{"formula": "BaO₆SbScSr", "sg": "P1", "xc": "ML-HSE06", "predicted band gap [eV]": 5.46}